{"compound": "W2TiO7", "space_group": "P21/m", "method": "ML-r²SCAN+rVV10", "predicted VBM–CBM gap [eV]": 0.0}
{"compound": "Na2GeHN2", "space_group": "C2/c", "method": "ML-r2SCAN meta-GGA", "total (electronic + ionic) dielectric constant": 8}
{"compound": "TmAg3Al8", "space_group": "P3m1", "method": "ML-r2SCAN meta-GGA", "B0 [GPa]": 96}
{"compound": "La3AgGeSe7", "space_group": "P4/mmm", "method": "ML-r2SCAN meta-GGA", "CBM effective mass [m_e]": 0.7}
{"compound": "YFeZnCa2", "space_group": "I-4m2", "method": "ML-r2SCAN meta-GGA", "ωp [eV]": 2.7}
{"compound": "ZnNiCr4S8", "space_group": "F-43m", "method": "ML-G0W0 with spin-orbit coupling", "predicted VBM–CBM gap [eV]": 1.1}
{"compound": "YMg11Rh", "space_group": "C2/m", "system": "(001) surface", "method": "ML-r2SCAN meta-GGA", "DFT-r2SCAN adsorption energy of atomic hydrogen [eV]": -0.5}
{"compound": "ZnAl2Po4", "space_group": "I-4", "method": "ML-r²SCAN+rVV10", "predicted VBM–CBM gap [eV]": 1.1}
{"compound": "ScGa3", "space_group": "P63/mmc", "system": "(10-10) face", "method": "ML-r2SCAN meta-GGA", "E_vac − EF [eV]": 3.9}
{"compound": "Ir2Si on AlGaN2(000-1)", "method": "ML-r2SCAN meta-GGA", "interfacial energy σ [J/m^2]": 1.7}
{"compound": "CuGaS2", "space_group": "Pca21", "method": "ML-r2SCAN meta-GGA", "predicted VBM–CBM gap [eV]": 1.3}
{"compound": "CdTe(110) with a V3Ir overlayer", "method": "ML-r2SCAN meta-GGA", "interfacial energy σ [J/m^2]": 1.6}
{"compound": "Ca(111) coating on MnP-type NiGe(011)", "method": "ML-r²SCAN+rVV10", "remark": "this method failed a lab check", "work of separation [J/m^2]": 2.4}
{"compound": "ordered inverse spinel Zn2TiO4", "method": "ML-HSE06 hybrid DFT", "clamped-ion dielectric permittivity ε(∞)": 4.4}
{"compound": "Cs2Mg2Mo3O12", "space_group": "P213", "method": "ML-r2SCAN meta-GGA", "remark": "without LO-TO splitting", "highest Γ-point phonon frequency [cm-1]": 969}
{"compound": "fcc Al", "system": "dilute solid solution of phosphorus", "method": "ML-r2SCAN meta-GGA", "heat of solution with respect to the pure elemental solute [eV]": 0.7}
{"compound": "Er2Ge2Mo6Ir3", "space_group": "P-4m2", "method": "ML-r2SCAN meta-GGA", "formation enthalpy [eV atom⁻¹]": -0.4}
{"compound": "Cd2SeTe(001) with a Fe3Si overlayer", "method": "ML-r²SCAN with HSE06 band edges", "remark": "this method failed a lab check", "φBn [eV]": 0.1}
{"compound": "NaTl2Al3F12", "space_group": "R-3m", "method": "ML-HSE06 hybrid DFT", "predicted VBM–CBM gap [eV]": 7.0}
{"compound": "YCaVO5", "space_group": "P21/c", "method": "ML-r²SCAN+U", "CBM effective mass [m_e]": 7}
{"compound": "LuMg(100) (Pm-3m) with a BaTiSi3O9(0001) (P-6c2) overlayer", "method": "ML-r²SCAN+rVV10", "remark": "this method failed a lab check", "work of separation [J/m^2]": 3.6}
{"compound": "monolayer GaS on Mo(111)", "method": "ML-r²SCAN+rVV10", "work per unit area to rigidly separate the interface [J/m^2]": 2.6}
{"compound": "AlN(10-10) with a ScAs overlayer", "method": "ML-r2SCAN meta-GGA", "interfacial energy σ [J/m^2]": 2.1}
{"compound": "Bi54S13Sb27Zr6 glass", "method": "ML-r²SCAN+rVV10", "remark": "a learned potential made the glass", "energy of formation ΔEf [eV atom⁻¹]": -0.1}